These calculated values have been blurred a little, so none is exact.

The approximate HSE06 + spin-orbit coupling prediction for the segregation energy relative to the bulk of the Sb-on-Si defect in atomic layer 2 (site 1, next to 4 Si atoms) of the Si/amorphous Pt₀.₅₀Si₀.₅₀ junction, sample 1 is about -1.00 eV.
The approximate HSE06 data give the E(impurity at interface) − E(impurity in bulk Ge) for gallium replacing germanium or silicon at the interface of Si₀.₅Ge₀.₅ grown on (001)-oriented germanium (1.55×10¹⁴ cm⁻²) (remark: the alloy is an ordered stand-in) as 0.01 eV.
Estimated work of separation for rock-salt MgO(100) on top of hexagonal BN(0001) (approximate r2SCAN+rVV10): about 0.12 J/m².
Turning to a Ga substitutional on Si next to a P substitutional on C in 4H-silicon carbide, the approximate HSE06 binding energy E_b (positive = bound) for neutral defects amounts to about 3.19 eV.
Method: approximate r2SCAN; property: minimum energy found with respect to the nearest pair for charge -2 and defect–defect distance 4.52 Å; structure: a N substitutional on O next to a Sc substitutional on Zr in m-zirconia; value: -0.43 eV.
For a Mg substitutional on Sc next to a Si substitutional on Sc in cubic scandium oxide (No. 206), the metastable (1-/0) charge transition level below the CBM expected from approximate HSE06 is 0.31 eV.
The approximate HSE06 + spin-orbit coupling segregation energy relative to the bulk for the Sn-on-Si defect in atomic layer 2 (site 1, next to 4 Si atoms) of the Si/amorphous Mo₀.₃₃Si₀.₆₇ junction, sample 3 is about -0.36 eV.
Method: approximate HSE06 + spin-orbit coupling; property: change in electron barrier height (ΔΦ_B,n); structure: arsenic incorporated in the film on the silicon site surrounded by 1 titanium and 3 silicon atoms (site 1) in sample 10 of silicon contacted with amorphous Ti₀.₅₀Si₀.₅₀; value: 0.0 eV.
In the approximate HSE06 + spin-orbit coupling description of Hg0.375Cd0.625S0.5625Te0.4375/Hg0.4375Mg0.5625S0.1875Se0.8125 on Hg0.6875Mg0.3125Se(001), the band offset VBM(first layer) − VBM(second layer) is about 0.6 eV.
